Properties predicted by machine learning for known or invented materials.

Within an ML model of the study of adsorption in HSE06+D4 (starting from r2SCAN's structures), the (10-12) surface of Hf2TlN in P6_3/mmc is found to have a ΔE_ads(CO) at the HSE06-D4 level of -2.64 eV. LiDyW2O8 in P2/c was studied in ML-HSE06, where its static dielectric constant κ equals 15.2. RbAg2Te2 in I4/mmm was studied in ML-r²SCAN, where its bulk modulus B equals 27.0 GPa. Within ML-r2SCAN+rVV10, C12H17ClN3O6 in Fdd2 is found to have a predicted bandgap of 2.27 eV. A V_Se^× center in Mg2ZnGa2BAs3Se3 in R3m (Se-rich limit) was studied in ML-r²SCAN, where its ΔE_f equals 4.13 eV. Within ML-r²SCAN, crystalline MoC on amorphous Al2O3 with 7 O/nm² between them (remark: a learned potential made the glass) is found to have an unrelaxed interfacial separation energy per unit area of 1.81 J m⁻². Within ML-HSE06, a V_Sc center in Ca5Sc6O14 in Cmc2_1 (remark: further charges may be stable) is found to have an ε(0/-) − E_v of 1.12 eV. TaWMo2 in Immm was studied in ML-r²SCAN, where its shear elastic modulus equals 123 GPa. Within ML-HSE06 with spin–orbit coupling, the interface of Al0.875Ga0.125As0.0625P0.9375 with GaP, (001) orientation, at the in-plane lattice constant of AlAs (remark: this method failed a lab check) is found to have a ΔE_v (Al0.875Ga0.125As0.0625P0.9375 relative to GaP) of -0.50 eV. Within ML-r2SCAN+rVV10, Nb3Sb4Te3 in Im-3m is found to have a ΔH_f of -0.31 eV/atom. The (100) surface of Ba4BeO5 in P2_1 was studied in ML-r²SCAN, where its surface energy per unit area equals 0.52 J m⁻². Sr3Ga2Sn4 in C2/m was studied in ML-r²SCAN, where its predicted bandgap equals 0.00 eV. The (203) surface of BaVO3 in P4_2/nmc was studied in ML-r²SCAN, where its surface energy per unit area equals 0.80 J m⁻². Within ML-r2SCAN+rVV10, the (1-20) surface of InGaSe3S2 in P1 is found to have a surface energy per unit area of 0.42 J m⁻². Within ML-r²SCAN, Gd4V3O4Se5 in R-3m is found to have a static dielectric constant κ of 15.7. Cd8Mg5Fe2Ge16O48 in C2 was studied in ML-r2SCAN+U, where its shear elastic modulus equals 54 GPa.